compound  symmetry  case  functional  remark  result
magnesium metaphosphate  P-31m  -  ML-HSE06 with spin-orbit coupling where it matters, over all directions  -  electron effective mass m* 0.49 m_e
ordered Li2GeTe0.75S2.25  C2  -  ML-DFT-r2SCAN  -  modulus of rigidity 14.9 GPa
Zn0.25Cd0.75Se/In0.5Al0.5As grown on InP(001)  -  -  ML-HSE06 with spin–orbit coupling  this method failed a lab check  conduction band offset Ec(In0.5Al0.5As) − Ec(Zn0.25Cd0.75Se) 0.49 eV
GaAg3Mg2  P2/m  (001) face  ML-DFT-r2SCAN  -  surface energy 0.87 J m⁻²
GaSiF7  P21  temp. 300 K  ML-DFT-r2SCAN  -  κ_lat without phonon-isotope scattering 3.5 W/(m·K)
MnBi12O20  C2  -  ML-r²SCAN+U  -  electron effective mass m* 9.6 m_e
interface between Sm and CdTe (110)  -  -  ML-DFT-r2SCAN  -  interface energy per unit area -2.19 J m⁻²
K2GeN2  C2/m  temp. 300 K  ML-DFT-r2SCAN  -  κ_lat without phonon-isotope scattering 2.86 W/(m·K)
NiZn4Si  Immm  (011) face  an ML model of the study of adsorption in HSE06 (starting from r²SCAN's structures)  -  ΔE_O* (HSE06) -0.03 eV
Zn2Ba2Ge3  C2/m  -  ML-DFT-r2SCAN  -  ωp 2.58 eV
YCsP2Se6  P312  -  ML-DFT-r2SCAN  without LO-TO splitting  highest phonon wavenumber at q = 0 (without LO–TO splitting) 489 cm⁻¹
metallic silver  -  dilute Sn solute  ML-DFT-r2SCAN  -  enthalpy of dissolution of the solute from its elemental form 0.04 eV
AlCdSiAs3  Cc  (001) face  ML-DFT-r2SCAN  -  surface energy 0.70 J m⁻²
Rh5Y4Ca  P4/mmm  -  ML-DFT-r2SCAN  -  intrinsic resistivity at 300 K 7.5 μΩ cm
a-Al2O3 with a Ti3Be metal gate, with 4.5 interfacial O atoms per nm²  -  -  ML-DFT-r2SCAN  a learned potential made the glass  unrelaxed Wad 2.90 J m⁻²
Hf2K  P-62m  -  ML-DFT-r2SCAN  -  intrinsic resistivity at 300 K 69 μΩ cm
YLa3S2  Pm  -  ML-r²SCAN+rVV10  -  ωp 2.01 eV
Pb (001)/Sc2Si2O7 (111) stack  -  -  ML-r²SCAN+rVV10 with HSE06 band edges  -  Schottky barrier height for electrons 2.07 eV
hexagonal Ti2AlN (0001)/hexagonal SrP (10-10) stack  -  -  ML-r²SCAN+rVV10  this method failed a lab check  work of separation per unit area 2.67 J m⁻²
Fm-3m Xe(100) on R-3c NaNO3(11-20)  -  -  ML-r²SCAN+rVV10 with HSE06 band edges  -  valence band offset Ev(Xe) − Ev(NaNO3) 0.04 eV
amorphous Sn0.78Mg0.18Na0.04Ox  -  -  ML-r²SCAN+rVV10  a learned potential made the glass  mass density 6.05 g/cm^3
amorphous YLaOx (Y:La = 56:44)  -  -  ML-DFT-r2SCAN  a learned potential made the glass  estimated gap with tail states 3.79 eV
Ag3P4Au9Se16  Pmn21  -  ML-DFT-r2SCAN  -  clamped-ion dielectric permittivity ε(∞) 8.9
BeIn15As15S  Cm  -  ML-DFT-r2SCAN  -  ε∞ (r2SCAN) 11.9
Sb  I41/amd  dilute Ti solute  ML-DFT-r2SCAN  -  enthalpy of dissolution of the solute from its elemental form 0.04 eV
Lu4Sn2MoO11  Ibam  Co on Mo's site  ML-r²SCAN+rVV10 with HSE06 band edges  further charges may be stable  trap level Et − Ev (+/0) 0.22 eV
Ca18Y9In9N10  Pm  (13-1) surface  ML-RPBE  -  H adsorption energy (RPBE) -0.81 eV
Be(0001) on LiCl(001) (rock salt structure)  -  -  ML-r²SCAN+rVV10 with HSE06 band edges  -  Schottky barrier height for electrons 5.15 eV
RhCsF4  C2/c  -  ML-DFT-r2SCAN  -  electron effective mass m* 3.7 m_e
BaLaAgO2  Cmcm  carriers: holes  ML-HSE06 with spin-orbit coupling where it matters, averaged at 300 K, over all directions  -  avg. mh* at the HSE06 level 0.39 m_e
Fr2B12H12  Fm-3  -  ML-DFT-r2SCAN  -  εs 4.25
Si0.46875Ge0.53125/Ge on ZnSe(001)  -  -  ML-HSE06 with spin–orbit coupling  this method failed a lab check  conduction band offset Ec(Ge) − Ec(Si0.46875Ge0.53125) 0.23 eV